crystal; method; remark; work of separation (WoS) [J/m2]
ruthenium aluminide (110) on a LaCuO₂ (112̄0) substrate; ML-r²SCAN+rVV10; this method failed a lab check; 1.47
Hf₅Te₄ (110) on a rhodium silicide (100) substrate; ML-r²SCAN+rVV10; this method failed a lab check; 1.61
barium fluoride (110) on a sodium lutetium sulfide (0001) substrate; ML-r²SCAN+rVV10; this method failed a lab check; 0.71
magnesium fluoride (110) on a boron phosphide (110) substrate; ML-r²SCAN+rVV10; this method failed a lab check; 0.51
barium oxide (100) on an aluminum (100) substrate, lattice match 4; ML-r²SCAN+rVV10; this method failed a lab check; 1.08
P6/mmm HfB2(10-11) on I41/a SrAu2O4(112); ML-r²SCAN+rVV10; this method failed a lab check; 4.85
Y₂BiO₂ (103) on a SrPd (010) (Cmcm) substrate; ML-r²SCAN+rVV10; this method failed a lab check; 1.03
germanium nitride (101̄0) on a palladium monotelluride (101̄0) substrate; ML-r²SCAN+rVV10; this method failed a lab check; 1.24
V₂B₃ (010) on a barium selenide (100) substrate; ML-r²SCAN+rVV10; this method failed a lab check; 1.18
potassium triselenide (010) on a PdCoO₂ (011̄5) substrate; ML-r²SCAN+rVV10; this method failed a lab check; 1.44
CuMnAs (100) on a niobium digermanide (0001) substrate; ML-r²SCAN+rVV10; this method failed a lab check; 2.47
Co₂AlSi₂ (011̄1) on a copper gallium sulfide (101) substrate; ML-r²SCAN+rVV10; this method failed a lab check; 1.31
V₆Si₅ (010) on an orthorhombic bismuth vanadate (010) substrate; ML-r²SCAN+rVV10; this method failed a lab check; 1.66
hafnium (101̄1) on a platinum (111) substrate; ML-r²SCAN+rVV10; this method failed a lab check; 6.21
zinc telluride (110) on an ilmenite-type calcium stannate (0001) substrate; ML-r²SCAN+rVV10; this method failed a lab check; 0.24
boron arsenide (110) on a Cd₂GeAs₄ (001) substrate; ML-r²SCAN+rVV10; this method failed a lab check; 0.83
tungsten disulfide (0001) on a zinc metasilicate (110) substrate; ML-r²SCAN+rVV10; this method failed a lab check; 0.29
thorium (100) on a Gd₃BiO₃ (100) substrate; ML-r²SCAN+rVV10; this method failed a lab check; 1.62
lead sulfide (100) on a RbHoO₂ (101̄1) substrate; ML-r²SCAN+rVV10; this method failed a lab check; 0.55
Fm-3m Co2MnGe(110) on Fd-3m C(111), fit 3; ML-r²SCAN+rVV10; this method failed a lab check; 5.25
aluminum phosphate (0001) on a rhombohedral alumina (011̄2) substrate; ML-r²SCAN+rVV10; this method failed a lab check; 2.20
C2/m Pt3Si(110) on P42/mnm SnO2(100), fit 2; ML-r²SCAN+rVV10; this method failed a lab check; 1.77
R-3m RbNdSe2(0001) on Pnma SrZrO3(001); ML-r²SCAN+rVV10; this method failed a lab check; 0.25
platinum (110) on a silicon diselenide (010) substrate; ML-r²SCAN+rVV10; this method failed a lab check; 1.29